# Surrogate-model predictions for known or invented materials (not simulated directly)

Calculations on orthorhombic BeSiN2(010) with a face-centered cubic Al(111) overlayer with ML-r2SCAN+rVV10 (remark: this method failed a lab check) yield a work per unit area to separate the interface into two free surfaces of 1.83 J/m2.